ML estimates for materials that may not exist (not first-principles results)

formula  method  density [g/cm³]
a-Al–Si–Ta–O (21.7 at.% Al, 9.8 at.% Si, 4.7 at.% Ta and 63.8 at.% O)  an ML model of a learned potential  3.45
a-GaGeTe (atomic ratio Ga:Ge:Te = 12:9:79)  an ML model of a learned potential  5.44
a-GeAsSbS (atomic ratio Ge:As:Sb:S = 3:8:4:85)  an ML model of a learned potential  2.39
amorphous Si81Sc13Al6 oxynitride with 25% N  an ML model of a learned potential  2.64
a-Si–La–Al–O (21.4 at.% Si, 7.5 at.% La, 6.8 at.% Al and 64.3 at.% O)  an ML model of a learned potential  3.24
a-La–Si–Ta–O (21.2 at.% La, 9.4 at.% Si, 5.4 at.% Ta and 64 at.% O)  an ML model of a learned potential  5.73
a-Si–Sc–Sr–O (15.9 at.% Si, 12.8 at.% Sc, 10.1 at.% Sr and 61.2 at.% O)  an ML model of a learned potential  3.44
amorphous La42Si41Ta17 oxynitride with 23% N  an ML model of a learned potential  5.44
a-Si–Mg–Sr–O (25.1 at.% Si, 7.1 at.% Mg, 5.2 at.% Sr and 62.5 at.% O)  an ML model of a learned potential  2.71
a-GeSiSbTeSe (atomic ratio Ge:Si:Sb:Te:Se = 16:12:20:21:31)  an ML model of a learned potential  4.70
a-GeAsSeS (atomic ratio Ge:As:Se:S = 19:8:45:28)  an ML model of a learned potential  3.41
amorphous Si69Ti31 oxide  an ML model of a learned potential  2.55